Surrogate-model predictions

## θ-Al2O3, Na replacing an Al atom paired with a Cl interstitial
estimated HSE06 results
reaction energy gain for Na_Al(-1) + Cl_i(+1) → Na_Al–Cl_i(0): 2.01 eV

## rhombohedral LaAlO3, Ge substituting for Al paired with a V_La vacancy
estimated HSE06 results
defect-pair binding energy for Ge_Al(+1) + v_La(-1) → Ge_Al–v_La(0): 0.21 eV

## diamond cubic Si, interstitial Li atom immediately neighbouring substitutional F on the Si site
ML-estimated HSE06 results
association energy for F_Si(+1) + Li_i(+1) → F_Si–Li_i(+2): 0.45 eV

## baddeleyite (ZrO2), B on Zr's site next to F on O's site
ML-predicted HSE06 results
complex binding energy, B_Zr(+1) + F_O(+1) → B_Zr–F_O(+2): 0.4 eV

## 4H-SiC (P63mc), Al atom occupying a Si site next to a Sb_C substitution
surrogate HSE06 results
energy lowering upon pairing, Al_Si(0) + Sb_C(+2) → Al_Si–Sb_C(+2): 1.28 eV

## low quartz (SiO2), vacancy of Si next to interstitial Cu
surrogate HSE06 results
binding energy (positive if they attract) (v_Si(-2) + Cu_i(+1) → v_Si–Cu_i(-1)): 5.23 eV

## rutile TiO2, single La atom replacing Ti adjacent to one Sr atom in place of a host Ti atom
estimated HSE06 results
binding energy (attraction positive) for La_Ti(+1) + Sr_Ti(0) → La_Ti–Sr_Ti(+1): 0.47 eV

## monoclinic HfO2, Lu at a Hf site paired with a Ni atom at an interstitial site
surrogate HSE06 results
pair binding energy at total charge 0: 0.43 eV

## SiGe, ordered as zinc blende (the real alloy is random), complex of Ga replacing a Si atom and Pd on the Si site
ML-predicted HSE06 results
energy gain upon Ga_Si(-1) + Pd_Si(0) → Ga_Si–Pd_Si(-1): 0.05 eV

## beta-Ga2O3 (C2/m), substitutional P on the O site next to Ta occupying one Ga site
ML-predicted HSE06 results
energy lowering upon pairing, P_O(-1) + Ta_Ga(+1) → P_O–Ta_Ga(0): 0.51 eV

## zinc-blende GaAs (F-43m), selenium on the arsenic site next to an O_i interstitial
ML-predicted HSE06 results
binding energy (positive if they attract) (Fermi level at the conduction band's bottom): 0.11 eV

## wurtzite AlN (P63mc), Y_Al substitutional defect adjacent to the Sc-on-Al substitution
ML-estimated HSE06 results
binding energy with pair and constituents neutral: -0.06 eV